Estimated by a model fitted to DFT

Calculations on P63/mmc Tm(0001) on Pnma PtGe(011) with ML-r2SCAN+rVV10 yield a W_sep of 3.7 J/m2.
Calculations on P-62m Pd2Si(10-10) on I4/mmm NbGa3(101) with ML-r2SCAN+rVV10 yield a W_sep of 3.1 J/m2.
Calculations on the ZrSiSe(001)/GaS(0001) interface with ML-r2SCAN+rVV10 (remark: this method failed a lab check: work of separation) yield a W_sep of 0.2 J/m2.
Calculations on the Cu(111)/PdF4(100) interface with ML-r2SCAN+rVV10 (remark: this method failed a lab check: work of separation) yield a W_sep of 3.5 J/m2.
With ML-r2SCAN+rVV10, we obtain for P41212 Ti5Si4(101) on P-62m Pd2Ge(10-10) a W_sep of 3.5 J/m2.
Calculations on the YCu5(10-10)/AgTcO4(001) interface with ML-r2SCAN+rVV10 (remark: this method failed a lab check: work of separation) yield a W_sep of 3.2 J/m2.
With ML-r2SCAN+rVV10, we obtain for the In2Ge2O7(110)/K2HgO2(001) interface a W_sep of 0.4 J/m2.
With ML-r2SCAN+rVV10, we obtain for the Nb3Al2C(110)/NiTe2(0001) interface a W_sep of 1.8 J/m2.
Calculations on the Cr3C2(001)/YPt2(100) interface with ML-r2SCAN+rVV10 yield a W_sep of 3.7 J/m2.
With ML-r2SCAN+rVV10, we obtain for the IrGe(001)/Pd(100) interface a W_sep of 3.6 J/m2.
With ML-r2SCAN+rVV10, we obtain for W(110) on Si-ended Mo3Si(110) (A15 structure) (remark: this method has passed no lab check, and failed one on pairs that react) a W_sep of 4.4 J/m2.
Calculations on the Nb3Au(100)/SrCO3(101) interface with ML-r2SCAN+rVV10 (remark: this method failed a lab check: work of separation) yield a W_sep of 1.4 J/m2.
Calculations on the CuGaS2(101)/BaMg2Bi2(10-11) interface with ML-r2SCAN+rVV10 yield a W_sep of 0.7 J/m2.
Calculations on the V2B3(010)/Nb2GaC(0001) interface with ML-r2SCAN+rVV10 yield a W_sep of 4.8 J/m2.
With ML-r2SCAN+rVV10, we obtain for the Bi2O2Se(112)/Ag2BaSnS4(010) interface a W_sep of 0.4 J/m2.
With ML-r2SCAN+rVV10, we obtain for the In(110)/AuSn4(001) interface a W_sep of 1.1 J/m2.
With ML-r2SCAN+rVV10, we obtain for the BaAgSb(0001)/CdF2(111) interface a W_sep of 0.6 J/m2.
Calculations on C2/c Cu6Sn5(001) on Pm-3m HoHg(100) with ML-r2SCAN+rVV10 yield a W_sep of 2.8 J/m2.
With ML-r2SCAN+rVV10, we obtain for I4/mcm Zr2Si(101) on P63/mmc Ru(10-10) a W_sep of 5.2 J/m2.
Calculations on the Pd3B(001)/Bi2S3(100) interface with ML-r2SCAN+rVV10 (remark: this method failed a lab check: work of separation) yield a W_sep of 1 J/m2.
Calculations on the AuBr(001)/BaMg2Sb2(0001) interface with ML-r2SCAN+rVV10 yield a W_sep of 0.3 J/m2.
With ML-r2SCAN+rVV10, we obtain for a film of Sr(001) on GaN(11−20) (remark: this method failed its lab check) a W_sep of 1.6 J/m2.
With ML-r2SCAN+rVV10, we obtain for the CoAl(110)/Gd2BiO2(101) interface a W_sep of 1.5 J/m2.
With ML-r2SCAN+rVV10, we obtain for the BaAg5(10-10)/Os(10-10) interface a W_sep of 2.6 J/m2.
Calculations on the TiSe(10-10)/SrMg(100) interface with ML-r2SCAN+rVV10 yield a W_sep of 1.3 J/m2.
With ML-r2SCAN+rVV10, we obtain for the NiMnSb(100)/KDyS2(10-14) interface (remark: this method failed a lab check: work of separation) a W_sep of 1.7 J/m2.
With ML-r2SCAN+rVV10, we obtain for the Ti5Si4(101)/VB(010) interface a W_sep of 4.8 J/m2.
With ML-r2SCAN+rVV10, we obtain for the tetragonal MoO2(100)/SiC2N4(111) interface (remark: this method failed a lab check: work of separation) a W_sep of 1.2 J/m2.
With ML-r2SCAN+rVV10, we obtain for the InTe(100)/NbIr(101) interface a W_sep of 1.9 J/m2.
With ML-r2SCAN+rVV10, we obtain for the Nb(110)/BaSrTi2O6(100) [perovskite (110)] interface (remark: this method failed a lab check: work of separation) a W_sep of 2.2 J/m2.
With ML-r2SCAN+rVV10, we obtain for the Ca2SiO4(100)/FeP2(010) interface a W_sep of 0.8 J/m2.
With ML-r2SCAN+rVV10, we obtain for P42/mnm CoGa3(111) on P63mc CdSe(0001)A (remark: this method failed a lab check: work of separation) a W_sep of 1.3 J/m2.